Approximate values: calculated results with some random noise added.

The short answer is that the approximate HSE06 barrier to long-range migration in three dimensions for Sb migration by the interstitial mechanism in GaP (F-43m, zinc-blende, charge +1) is about 1.18 eV.
For reference, the approximate LDA (Quantum ESPRESSO, on a learned potential's structure) mean segregation energy ΔE_seg per point defect for a Σ9(221) grain boundary in Cu with C in hole 1 and C for its roomy atom and S for its tight atom is -1.0 eV.
Property: metastable trap level Et − Ev (2+/1+); system: F at the O position next to Ga at the Sn position (F(O)–Ga(Sn)) in α-SnO (P4/nmm); approximate r2SCAN value: about 0.03 eV.
For the Ev(film) - Ev(substrate) of the cubic strontium titanate (100)/tetragonal bismuth oxychloride (001) heterojunction, approximate r2SCAN+rVV10 with HSE06 band edges yields about 1.9 eV.
Approximate r2SCAN (VASP, relaxed, k points: 4, spin orbit: False) puts the segregation energy relative to the bulk for the In-for-Si substitution at plane 4, site 4 (4-fold coordinated by Si) in a-Pt0.50Si0.50-on-Si contact sample 1 at about -0.39 eV.
